Estimated by a model fitted to DFT

We ran ML-r2SCAN+rVV10 on hexagonal tungsten carbide (11-20) deposited on orthorhombic disilicon dinitride oxide (010) (remark: this method failed a lab check: work of separation) and found that its W_sep is 3.82 J m-2. When hexagonal manganese arsenide (10-10) deposited on hexagonal zirconium (10-11) is calculated with ML-r2SCAN+rVV10, the W_sep is 3.16 J m-2. We ran ML-r2SCAN+rVV10 on rhombohedral RbHoO2 (10-14) deposited on wolframite indium niobate (110) and found that its W_sep is 1.3 J m-2. We ran ML-r2SCAN+rVV10 on P-62m Pd2Si(11-21) on Im-3 IrAs3(110) (remark: this method failed a lab check: work of separation) and found that its W_sep is 2.12 J m-2.